Surrogate-model predictions

{"compound": "3C-SiC", "system": "interstitial F paired with P at a site normally held by Si at nearest-neighbour distance", "method": "estimated HSE06", "charge-conserving binding energy for P_Si(+1) + F_i(+1) → P_Si–F_i(+2) [eV]": -0.38}
{"compound": "m-HfO2", "system": "nearest-neighbour configuration of a single Be atom replacing Hf and C substituting for O", "method": "ML-estimated HSE06", "neutral-state association energy [eV]": 6.41}
{"compound": "GaN", "system": "-4 state of Fe_Ga + V_Ga complex, wurtzite", "method": "ML-predicted r2SCAN", "long-range migration barrier [eV]": 1.99}
{"compound": "α-quartz GeO2", "space_group": "P3121", "system": "Ti-on-Ge substitution next to an extra K atom between lattice sites", "method": "ML-HSE06", "binding energy with the Fermi level at the host's own trapped hole's level [eV]": -0.03}
{"compound": "Al2O3", "space_group": "R-3c", "system": "diffusing Ru interstitials carrying total charge +4, corundum", "method": "surrogate r2SCAN", "migration enthalpy [eV]": 4.59}
{"compound": "alpha-quartz SiO2", "space_group": "P3221", "system": "Re on the Si sublattice and C on the O sublattice on neighbouring sites", "method": "ML-predicted HSE06", "energy gain upon C_O(0) + Re_Si(+2) → C_O–Re_Si(+2) [eV]": 2.37}
{"compound": "h-BN", "space_group": "P63/mmc", "system": "Cl on N's site next to interstitial Na", "method": "ML-estimated HSE06", "binding energy of the complex formed via Cl_N(0) + Na_i(-1) → Cl_N–Na_i(-1) [eV]": 2.81}
{"compound": "silicon", "system": "Cd_Si bound to a nearest-neighbour Si vacancy in the -2 charge state", "method": "surrogate HSE06", "kinetic barrier to long-range diffusion [eV]": 1.93}
{"compound": "2H-WS2", "space_group": "P63/mmc", "system": "Se at a site normally held by S in the first coordination shell of the Re-on-W substitution", "method": "ML-estimated HSE06", "remark": "shallow levels aren't counted", "ε(0/-1) − E_V [eV]": 1.5}
{"compound": "monoclinic ZrO2", "system": "1NN complex of the Li interstitial with one N atom in place of a host O atom", "method": "ML-predicted HSE06", "remark": "shallow levels aren't counted", "+3/0 level below the conduction band minimum [eV]": 3.62}
{"compound": "zircon-type HfSiO4", "system": "Al substituting for Hf next to Zr on the Si site", "method": "surrogate HSE06", "remark": "shallow levels aren't counted", "transition level above valence band (-1/-2) [eV]": 7.04}
{"compound": "InGaZnO4", "system": "Ta_int with charge +1, ordered crystalline", "method": "estimated r2SCAN", "long-range migration barrier [eV]": 1.13}
{"compound": "wurtzite AlN", "system": "complex of carbon in place of one nitrogen atom and a manganese atom at an interstitial site", "method": "estimated HSE06", "remark": "shallow levels aren't counted", "energy of the +1/0 transition above the valence band top [eV]": 2.9}
{"compound": "bixbyite Sc2O3", "system": "C substituting O and migrating via a O vacancy [0]", "method": "ML-predicted HSE06", "migration barrier [eV]": 1.98}
{"compound": "zinc-blende BAs", "system": "complex of a Cl_i interstitial and a Cl_i interstitial", "method": "surrogate HSE06", "remark": "shallow levels aren't counted", "transition level above valence band (-1/-2) [eV]": 1.75}
{"compound": "HfZrO4", "space_group": "Pc", "system": "single Ca atom replacing Hf adjacent to substitutional Na on the Hf site, an ordered alloy", "method": "ML-estimated HSE06", "association energy for Ca_Hf(0) + Na_Hf(+1) → Ca_Hf–Na_Hf(+1) [eV]": 1.04}
{"compound": "germanium", "system": "vacancy-mediated Ga_Ge (V_Ge partner), q = +1", "method": "ML-estimated HSE06", "long-range migration barrier [eV]": 1.22}
{"compound": "β-Ga2O3", "space_group": "C2/m", "system": "first-neighbour pair formed by one Mg atom in place of a host Ga atom and As at a site normally held by O", "method": "estimated HSE06", "remark": "shallow levels aren't counted", "position of the 0/-1 level above the VBM [eV]": 2.89}
{"compound": "wurtzite ZnO", "system": "Mo_i in charge state 0", "method": "ML-predicted r2SCAN", "diffusion barrier [eV]": 1.22}